Estimates from a network trained on simulations for materials that may not exist (not first-principles results):

ML-r2SCAN+rVV10 run on Mn11H14FNSe2 (No. 4) finished: mean electron effective mass = 3.1 m_e
ML-r²SCAN run on rhodium containing dissolved hydrogen at 800 kelvin finished: free energy of segregation to grain boundaries = -0.37 eV
ML-r²SCAN run on CaGe6N8 (No. 44) finished: mean lattice thermal conductivity with one isotope of each element at 300 K by the Boltzmann equation in r2SCAN = 7.2 W/(m K)
ML-r²SCAN run on Sr4Bi2Se (Pbam) finished: mean lattice thermal conductivity with one isotope of each element at 300 K by the Boltzmann equation in r2SCAN = 0.76 W/(m K)
ML-HSE06 + SOC run on InAs0.75P0.25/Cd0.6875Mg0.3125S0.875Se0.125 on InP(001) (remark: this method failed a lab check) finished: hole barrier from the first layer into the second = 1.50 eV
ML-HSE06 run on C12H6La4O2S2 (P21/c) finished: estimated band gap = 2.73 eV
ML-r²SCAN run on MgPd6Ga (No. 65) finished: plasma frequency = 4.60 eV
ML-r2SCAN+rVV10 run on Mn3SnTe4 (No. 1), T/K = 300 finished: isotopically pure lattice thermal conductivity = 0.94 W/(m K)
ML-r²SCAN run on BaYZr2O5N (No. 1), (0 1 0) surface, from the bulk band edges finished: ionization energy = 4.70 eV
ML-r²SCAN run on α-Cr, Se as a dilute alloying solute finished: heat of solution from its element = 1.61 eV
ML-r2SCAN+rVV10 run on La4AuBr5 (No. 12), neutral missing Br atom (V_Br), Br-rich finished: formation energy = 3.86 eV
ML-r2SCAN+rVV10 run on orthorhombic SrN6 (113) on top of monoclinic Ga2Se3 (010) (remark: this method failed a lab check) finished: work of separation = 0.52 J/m²
ML-HSE06 run on B4H7 (No. 36) finished: estimated band gap = 6.26 eV
ML-r2SCAN+rVV10 run on orthorhombic LiC (011) on top of cubic TiC (100) (remark: this method failed a lab check) finished: work of separation = 1.01 J/m²
ML-r²SCAN run on ReSi on InP(001) finished: interface energy = 1.39 J/m²
ML-r2SCAN+rVV10 run on hexagonal Pt2Si3 (0001) on top of tetragonal Cs2HgO2 (001), fit 2 (remark: this method failed a lab check) finished: work of separation = 0.39 J/m²
ML-r2SCAN+rVV10 run on MgHg2CdSe4 (P-1) (remark: without LO-TO splitting) finished: highest zone-center phonon frequency = 288 cm-1
ML-r²SCAN run on Li5GaCu2H10 (No. 148) finished: formation energy = -0.25 eV/atom
ML-r2SCAN+rVV10 with HSE06 band edges run on 1L Bi2Te3/Os (0001) interface (remark: this method failed a lab check) finished: electron barrier = -0.68 eV
ML-HSE06 + SOC run on interface of In0.1875Al0.125Ga0.6875As with AlAs1−xSbx (x = 0.125) grown on InP(001) (remark: this method failed a lab check) finished: hole barrier from the first layer into the second = 0.30 eV
ML-r²SCAN run on Ti3MoN6 (P-6m2) finished: estimated band gap = 0.00 eV
ML-r2SCAN+rVV10 with HSE06 band edges run on cubic SrO (100) deposited on tetragonal NbO2 (100) finished: valence offset (film less substrate) = -1.49 eV
ML-r²SCAN run on amorphous FeAlN (atomic ratio Fe:Al:N = 51:31:18) (remark: a learned potential made the glass) finished: formation energy = -0.17 eV/atom
ML-HSE06 run on Ba4N2HBr (No. 166) finished: estimated band gap = 1.95 eV